Estimated by a model fitted to DFT

formula, case, functional, result
low quartz (SiO2), Cd atom occupying a Si lattice site adjacent to a Se atom occupying an O lattice site, estimated HSE06 hybrid DFT, "E_bind (Cd_Si^0 + Se_O^1+ ⇌ (Cd_Si–Se_O)^1+, positive means attraction) 4.67 eV"
AlN, Fe atom occupying an Al lattice site adjacent to a P atom occupying a N lattice site, ML-estimated HSE06 hybrid DFT, "E_bind (Fe_Al^0 + P_N^0 ⇌ (Fe_Al–P_N)^0, positive means attraction) 0.46 eV"